ML-r²SCAN gives a (20-1)-oriented monoclinic La2Ta2C3 surface [C2/m, monoclinic] a WF of 2.4 eV.
ML-r2SCAN+rVV10 with HSE06 band edges gives CuAu (101)/YTaO4 (010) (M′-fergusonite structure) an n-SBH of 1.5 eV.
ML-r2SCAN+rVV10 gives Rh (111)/B-ended VB2 (0001) (aluminium diboride structure) (remark: this method failed a lab check) a work of separation of 4.7 J/m².
an ML model of the study of adsorption in HSE06 (starting from r2SCAN+rVV10's structures) predicts that a (001)-oriented orthorhombic Sr3Zn2Ga3 surface [Cmcm, orthorhombic] has an E_ads of CO (HSE06) of -1.0 eV.
ML-r2SCAN+U gives monoclinic CdMg7Hg16O32 [C2, monoclinic] an E_form of -0.9 eV/atom.
ML-HSE gives monoclinic BaAu2GeSe2S2 [C2, monoclinic] a predicted band-gap energy of 1.5 eV.
ML-r2SCAN+rVV10 with HSE06 band edges predicts that orthorhombic CaZrO3 (001)/hexagonal WS2 (0001) has a valence band offset ΔEv (positive if lower in WS2) of -1.7 eV.
ML-r2SCAN, quasi-harmonic to first order predicts that triclinic LaYB2As [P1, triclinic] has an αV/3 at 300 K (r2SCAN) of 8 ×10⁻⁶ K⁻¹.